Estimated by a model fitted to DFT

ScSe(100) grown on CsO(011) by ML-estimated r²SCAN+rVV10 (remark: this method failed a lab check: work of separation) → work of separation 0.29 J/m²
NdZn(110) grown on TaB(001) by ML-estimated r²SCAN+rVV10 → work of separation 3.17 J/m²